Machine-learning estimates, not calculations

Formula; Functional; Remark; Result
hexagonal HfB2(10-11)/hexagonal BeO(11-20); ML-r²SCAN+rVV10; this method failed a lab check: work of separation; work of separation (WoS) 0.77 J/m²
cubic MgCu2(100)/cubic VIr3(110); ML-r²SCAN+rVV10; -; work of separation (WoS) 3.88 J/m²
Fd-3m TiW(100) [bcc (100)] on Pm-3m HfRu(110); ML-r²SCAN+rVV10; -; work of separation (WoS) 4.2 J/m²
cubic CuAu3(110)/cubic Ta3Al2C(110); ML-r²SCAN+rVV10; -; work of separation (WoS) 4.1 J/m²
I4/mmm Tb2O2Te(103) on F-43m ZnSe(110); ML-r²SCAN+rVV10; -; work of separation (WoS) 0.63 J/m²
cubic TmAu(100)/TiSi2(111) (Fddd); ML-r²SCAN+rVV10; -; work of separation (WoS) 2.95 J/m²
TiAl(101) on CaF2(110) (fluorite structure); ML-r²SCAN+rVV10; this method failed a lab check: a work of adhesion's change between two substrates; interfacial cleavage energy 0.62 J/m²
Pca21 CoAsS(010) on P63mc PbI2(0001); ML-r²SCAN+rVV10; -; work of separation (WoS) 0.26 J/m²